Within ML-r2SCAN+rVV10, quasi-harmonic to first order, tetragonal CaZrBi [P4/nmm, tetragonal] is found to have a mean linear thermal expansion at 300 K by r2SCAN of 11 10⁻⁶/K.

Within ML-r2SCAN+rVV10, Sc8Ge3Sb17Se4S18 [I-4m2] is found to have a formation energy of -0.9 eV/atom.

Within ML-r2SCAN with hybrid band edges, the SiGe3/amorphous Al0.8Ge0.2O1.37N0.15 interface (remark: a learned potential made the glass; this method failed a lab check) is found to have an electron barrier of 1.7 eV.

Within ML-r²SCAN, Ra3SbAs2F15 [R-3c] is found to have a predicted band gap of 4.5 eV.

Within ML-r²SCAN, CaPd4In2Sn [R-3m] is found to have a plasma frequency of 5.9 eV.

a NbC (100)/CaS (100) stack, fit 2 was studied in ML-r2SCAN+rVV10 (remark: this method failed a lab check), where its work of separation equals 0.6 J/m².

orthorhombic NaAgSiF6 [Immm, orthorhombic] was studied in ML-r²SCAN, where its static dielectric constant equals 5.4.

Al-Ge-Hf-O-N glass (cation ratio Al:Ge:Hf = 44:30:26, N/(N+O) = 0.16) was studied in ML-r²SCAN (remark: a learned potential made the glass), where its static dielectric constant equals 12.

Within ML-HSE06, S on O's site in Cu2SnO4 [P4122] (remark: further charges may be stable) is found to have a transition level above valence band (+1/0) of 0.6 eV.

CaF2 (111) grown on YN (100) was studied in ML-r2SCAN+rVV10 with HSE06 band edges, where its valence offset (film less substrate) equals -5.9 eV.

Within ML-r2SCAN+rVV10 with HSE06 band edges, ML SnS contacted by Cu (111) (remark: this method failed a lab check) is found to have an electron barrier of 0.9 eV.

Within ML-r2SCAN+rVV10, P63/mmc WS2(0001) on R-3c Al2O3(01-12) (remark: this method failed a lab check) is found to have a work of separation of 0.4 J/m².